Estimates, from a fitted model

ML-estimated bulk modulus [gigapascals]
P2_1/c InNa3H6: 20.3
ScNO3: 69
As2H4HfO9: 45.7
La0.8Ca0.2MnO3: 151
Al3Mn5: 120
HoPRu: 159
Cu0.96Au0.04: 145
Rb3Ag4S2SbSe3: 27.8
Sm2Si4N6C: 156
SrHo3Au9: 104
R-3c MgTeO3: 66
Mn8O: 129
TaCl3O: 19.6
Pnma RbCl3: 10.1
CoP4: 138
Zn0.99Y0.01O: 141